# Surrogate-model predictions for materials that may not exist

ML-r2SCAN run on NaHf₈C₅Bi₄H₂ (P2/m) finished: predicted band gap = 0.00 eV
ML-r²SCAN+rVV10 run on Ge₃₀Sb₂₃Se₂₂S₂₅ glass (at.%) (remark: a learned potential made the glass) finished: Young's modulus = 27.4 GPa
ML-r²SCAN with HSE06 band edges run on EuAg₂SiS₄ (I222), substitutional selenium on the sulfur site (Se_S) (remark: further charges may be stable) finished: transition level above valence band (0/-1) = 1.56 eV
ML-HSE06 run on BaCaF₄ (Iba2) finished: predicted band gap = 8.68 eV
ML-r²SCAN with HSE06 band edges run on Ba2Cu4Sn2PbS9 (I-42m), Ba on Cu's site, in the growth that favours it most (remark: further charges may be stable) finished: formation energy with Fermi level in mid gap = 2.07 eV
ML-HSE06 run on Ga₁₂SbP₁₁ (P4₂/m) finished: predicted band gap = 1.49 eV
ML-r2SCAN run on ScIn₃RhCl₉ (Pbcn) finished: mean lattice thermal conductivity with one isotope of each element at 300 K by the Boltzmann equation in r2SCAN = 0.36 W/(m K)
ML-r²SCAN+rVV10 with HSE06 band edges run on Fm-3m NbN(100) on Fm-3m SrSe(100) (remark: this method failed a lab check) finished: electron barrier = 0.53 eV
ML-r2SCAN run on RuNi₃(102) surface (I4/mmm) finished: work function = 4.73 eV
ML-r²SCAN with HSE06 band edges run on orthorhombic diruthenium trisilicide, substitutional aluminum on the silicon site (Al_Si) (remark: further charges may be stable) finished: transition level above valence band (+1/0) = 0.03 eV
ML-PBEsol + SOC run on Ba₄Al₃CuSn₁₂ (I4mm) finished: resistivity at 300 K = 36.8 μΩ cm
ML-r²SCAN+rVV10 run on Al₀.₅Si₀.₂₈Sc₀.₂₂O₀.₂₂₂N₀.₉₄₅ glass (remark: a learned potential made the glass) finished: formation energy = -1.73 eV/atom